Within ML-DFT-r2SCAN, the (001) surface plane of AuPtP [Pnma] is found to have a surface energy of 0.72 J/m2.